Machine-learning estimates, not calculations

P on Si's site next to interstitial Co in diamond cubic Si (Fd-3m) was studied in ML-estimated HSE06, where its pair binding energy for (P_Si–Co_i)^{0} formed from P_Si^{+} + Co_i^{0} + e⁻ (positive means attraction) equals 0.24 eV.
Within ML-estimated HSE06, Ca on Ti's site next to F on O's site in anatase TiO2 (I41/amd) is found to have a pair binding energy for EF at midgap (positive means attraction) of 0.39 eV.
A pair made of lutetium substituting for indium and niobium substituting for indium in bixbyite indium(III) oxide (No. 206) was studied in ML-estimated HSE06, where its pair binding energy for neutral defects (positive means attraction) equals 0.11 eV.
Within ML-predicted HSE06, a pair made of carbon substituting for oxygen and strontium substituting for lanthanum in A-lanthana is found to have a pair binding energy for (C_O–Sr_La)^{2-} formed from C_O^{-} + Sr_La^{-} (positive means attraction) of -0.19 eV.
A pair made of arsenic substituting for oxygen and an interstitial fluorine atom in hafnon (hafnium orthosilicate) was studied in surrogate HSE06, where its pair binding energy for (As_O–F_i)^{2+} formed from As_O^{3+} + F_i^{-} (positive means attraction) equals 3.3 eV.
A pair made of cadmium substituting for cerium and tellurium substituting for oxygen in cubic cerium dioxide was studied in estimated HSE06 (remark: shallow levels aren't counted), where its transition level ε(6+/4+) measured from the VBM equals 0.53 eV.
A pair made of arsenic substituting for oxygen and magnesium substituting for germanium in alpha-quartz germania (No. 152) was studied in ML-HSE06 (remark: shallow levels aren't counted), where its transition level ε(2−/3−) measured from the VBM equals 5.2 eV.
A pair made of oxygen substituting for carbon and an interstitial manganese atom in zinc-blende silicon carbide was studied in estimated HSE06 (remark: shallow levels aren't counted), where its transition level ε(+/0) measured from the VBM equals 2.03 eV.